Surrogate-model predictions

{"formula": "4H-SiC", "sg": "P63mc", "case": "complex of substitutional arsenic on the silicon sublattice and interstitial silicon", "xc": "ML-HSE06", "remark": "shallow levels aren't counted", "transition level above valence band (+1/0) [eV]": 2.22}
{"formula": "diamond", "case": "first-neighbour pair formed by the F_i defect and the Mg_C substitutional defect", "xc": "ML-estimated HSE06", "remark": "shallow levels aren't counted", "+1/0 charge-state transition energy above the VBM [eV]": 0.22}
{"formula": "α-Al2O3", "case": "In-on-Al substitution next to C at a site normally held by Al", "xc": "ML-predicted HSE06", "remark": "shallow levels aren't counted", "(+2/+1) level measured from the valence band maximum [eV]": 0.64}
{"formula": "bixbyite In2O3", "case": "nearest-neighbor pair of interstitial copper and a V_O vacancy", "xc": "estimated HSE06", "remark": "shallow levels aren't counted", "+3/+1 charge-state transition energy above the VBM [eV]": 2.03}
{"formula": "Hf0.5Zr0.5O2 in hafnia's polar orthorhombic form, with Hf and Zr in alternate (001) planes", "case": "Ag_Hf substitution paired with an Y atom occupying a Zr site", "xc": "surrogate HSE06", "remark": "shallow levels aren't counted", "E(-1/-2) − E_VBM [eV]": 1.18}
{"formula": "beta-Ga2O3", "sg": "C2/m", "case": "N_O substitutional defect directly beside Sb at a site normally held by Ga", "xc": "surrogate HSE06", "remark": "shallow levels aren't counted", "+2/+1 charge-state transition energy above the VBM [eV]": 0.98}
{"formula": "wurtzite ZnO", "case": "N substituting for O paired with Se replacing an O atom", "xc": "estimated HSE06", "remark": "shallow levels aren't counted", "+3/+1 thermodynamic level (from VBM) [eV]": 0.48}
{"formula": "monoclinic HfO2", "case": "Na on the Hf site next to interstitial Mn", "xc": "ML-predicted HSE06", "remark": "shallow levels aren't counted", "energy of the -2/-3 transition above the valence band top [eV]": 4.39}
{"formula": "α-quartz SiO2", "sg": "P3221", "case": "F occupying one O site next to a single O interstitial", "xc": "ML-HSE06", "remark": "shallow levels aren't counted", "+1/0 level, VBM-referenced [eV]": 1.49}
{"formula": "hafnon, HfSiO4", "case": "1NN complex of the F interstitial with one Mn atom in place of a host Hf atom", "xc": "surrogate HSE06", "remark": "shallow levels aren't counted", "thermodynamic +2/+1 level above the valence band [eV]": 0.14}
{"formula": "bulk 2H-MoS2", "case": "antimony substituting for molybdenum beside aluminum substituting for molybdenum", "xc": "surrogate HSE06", "remark": "shallow levels aren't counted", "transition level above valence band (-1/-2) [eV]": 0.29}
{"formula": "zinc-blende SiGe", "case": "Ga on Ge's site next to interstitial Cr, an ordered alloy", "xc": "ML-HSE06", "remark": "shallow levels aren't counted", "energy of the +1/0 transition above the valence band top [eV]": 0.48}